Surrogate-model predictions

ML-r²SCAN predicts that diffusion of interstitial Ta in rhombohedral YOF (q = +2) has a migration barrier of 1.92 eV.